Machine-learning estimates, not calculations

Ba2ZnN2(001) with a PtTe(0001) overlayer / ML-predicted r2SCAN+rVV10 (remark: this method failed a lab check: work of separation) / separation work: 0.97 J m⁻²
LuN(100) with an Y6WO12(01-12) overlayer / ML-predicted r2SCAN+rVV10 / separation work: 1.2 J m⁻²